{"compound": "Cd3MnSe4", "space_group": "P-43m, cubic", "system": "(100) surface plane", "method": "ML-r2SCAN+rVV10", "surface energy σ [J m-2]": 0.6}
{"compound": "YPt", "space_group": "Cmcm, orthorhombic", "system": "(112) surface plane", "method": "ML-r2SCAN+rVV10", "surface energy σ [J m-2]": 1.4}
{"compound": "MgHgSn", "space_group": "P-62m, hexagonal", "system": "(10-12) surface plane", "method": "ML-DFT-r2SCAN", "surface energy σ [J m-2]": 0.4}
{"compound": "Ba3RhAu2Zn3", "space_group": "P-62m", "system": "(30-31) surface", "method": "ML-DFT-r2SCAN", "surface energy σ [J m-2]": 0.6}
{"compound": "Ti3CdN", "space_group": "Pm-3m", "system": "(111) surface", "method": "ML-DFT-r2SCAN", "surface energy σ [J m-2]": 2.2}
{"compound": "Ta2VGa3", "space_group": "Cmcm, orthorhombic", "system": "(101) surface plane", "method": "ML-DFT-r2SCAN", "surface energy σ [J m-2]": 1.9}
{"compound": "BeSO4", "space_group": "C2/m, monoclinic", "system": "(100) surface plane", "method": "ML-r2SCAN+rVV10", "surface energy σ [J m-2]": 0.3}
{"compound": "Ge3Nb8SnTe16", "space_group": "P-6, hexagonal", "system": "(11-20) surface plane", "method": "ML-r2SCAN+rVV10", "surface energy σ [J m-2]": 0.7}
{"compound": "RuPd", "space_group": "P4/nmm", "system": "(001) surface", "method": "ML-DFT-r2SCAN", "surface energy σ [J m-2]": 1.5}
{"compound": "Al12O17", "space_group": "Cmcm, orthorhombic", "system": "(010) surface plane", "method": "ML-r2SCAN+rVV10", "surface energy σ [J m-2]": 1.4}
{"compound": "TaV5C9", "space_group": "F-43m, cubic", "system": "(100) surface plane", "method": "ML-DFT-r2SCAN", "surface energy σ [J m-2]": 1.6}
{"compound": "Sr3Ga2ZrO8", "space_group": "P-3m1, trigonal", "system": "(01-12) surface plane", "method": "ML-DFT-r2SCAN", "surface energy σ [J m-2]": 1.0}